Properties predicted by machine learning for materials that may not exist (not first-principles results)

compound, method, remark, density [g/cm³]
amorphous Sn-Al-Zn-B-O (cation ratio Sn:Al:Zn:B = 59:18:12:11), ML-r2SCAN+rVV10, a learned potential made the glass, 5.67
amorphous Si-Ta-O (cation ratio Si:Ta = 51:49), ML-r2SCAN+rVV10, a learned potential made the glass, 4.86
amorphous Cr81Si11Zr8 oxynitride with 44% N, ML-r2SCAN+rVV10, a learned potential made the glass, 4.53
"amorphous Ge-Te-Sb-As (33 at.% Te, 24 at.% Sb and 8 at.% As, balance Ge)", ML-r2SCAN+rVV10, a learned potential made the glass, 5.63
"amorphous Al-B-Cr-Co (28 at.% B, 13 at.% Cr and 12 at.% Co, balance Al)", ML-r²SCAN, a learned potential made the glass, 4.29
"amorphous Co-B-Ta (26 at.% B and 11 at.% Ta, balance Co)", ML-r²SCAN, a learned potential made the glass, 9.88
amorphous Si-Bi-O (cation ratio Si:Bi = 81:19), ML-r2SCAN+rVV10, a learned potential made the glass, 3.46
amorphous Ta-Ti-Te-O (cation ratio Ta:Ti:Te = 69:23:8), ML-r2SCAN+rVV10, a learned potential made the glass, 6.73
amorphous Al-B-Hf-O (cation ratio Al:B:Hf = 69:16:15), ML-r2SCAN+rVV10, a learned potential made the glass, 4.26
amorphous Ti-Ta-Si-O (cation ratio Ti:Ta:Si = 42:31:27), ML-r2SCAN+rVV10, a learned potential made the glass, 4.71
"amorphous Fe-Nb-Si-B (14 at.% Nb, 13 at.% Si and 6 at.% B, balance Fe)", ML-r²SCAN, a learned potential made the glass, 7.34
amorphous S43Ag42Ni15 oxide, ML-r2SCAN+rVV10, a learned potential made the glass, 4.92
"amorphous Fe-B-Nb (23 at.% B and 14 at.% Nb, balance Fe)", ML-r²SCAN, a learned potential made the glass, 7.52
"amorphous Ti-Fe-B (30 at.% Fe and 19 at.% B, balance Ti)", ML-r²SCAN, a learned potential made the glass, 5.49
amorphous Mg-P-Al-O (cation ratio Mg:P:Al = 47:39:14), ML-r2SCAN+rVV10, a learned potential made the glass, 2.87
amorphous Mn51Zr26B23 oxynitride with 50% N, ML-r2SCAN+rVV10, a learned potential made the glass, 4.48
amorphous (Al0.54Y0.29B0.17)2O3, ML-r2SCAN+rVV10, a learned potential made the glass, 3.69
"amorphous S-Mg (29 at.% Mg, balance S)", ML-r2SCAN+rVV10, a learned potential made the glass, 2.40
amorphous Sn61Zn19W11Sc9 oxide, ML-r2SCAN+rVV10, a learned potential made the glass, 6.33
"amorphous Sb-S-Ge (23 at.% S and 16 at.% Ge, balance Sb)", ML-r2SCAN+rVV10, a learned potential made the glass, 5.30
amorphous Ba-La-Si-O (cation ratio Ba:La:Si = 60:21:19), ML-r2SCAN+rVV10, a learned potential made the glass, 5.33
"amorphous Ge-Se-Te-Sb (25 at.% Se, 23 at.% Te and 11 at.% Sb, balance Ge)", ML-r2SCAN+rVV10, a learned potential made the glass, 5.26
amorphous Co70Si19B11, ML-r²SCAN, a learned potential made the glass, 7.70
"amorphous Co-Ti-Fe-La (27 at.% Ti, 23 at.% Fe and 13 at.% La, balance Co)", ML-r²SCAN, a learned potential made the glass, 6.89